Properties predicted by machine learning for possibly hypothetical materials

triclinic K2LiPaSi2Se7 [P-1, triclinic] by ML-HSE06 => estimated energy gap 2.3 eV
tetragonal La2AlO3N [I4mm, tetragonal] by ML-r2SCAN => formation energy -3.0 eV/atom
monoclinic ZrO2 [P21/c, monoclinic], Gd-for-Zr substitution, at the chemical potential limit most favorable to the defect by ML-r2SCAN with HSE06 band edges (remark: further charges may be stable) => defect formation energy E^f for a mid-gap Fermi level -0.1 eV
cubic Hf3ZrGdN3 (110) surface [Pm-3m, cubic] by ML-r2SCAN => work function 3.0 eV
β-Ti, dilute limit of P doping by ML-r2SCAN => heat of solution with respect to the pure elemental solute -2.0 eV
orthorhombic TlGaH2F8 [Cmme, orthorhombic], native Ga interstitial by ML-r2SCAN+rVV10 with HSE06 band edges (remark: further charges may be stable) => (1+/0) level relative to the valence band maximum 4.7 eV
NiGa2Cl8 [C2/c] by ML-r2SCAN+U+rVV10 => electron effective mass m* 33 m_0
K6MnTe4 [P63mc] by ML-r2SCAN+rVV10 (remark: without LO-TO splitting) => maximum zone-center phonon frequency (no LO-TO splitting) 175 cm⁻¹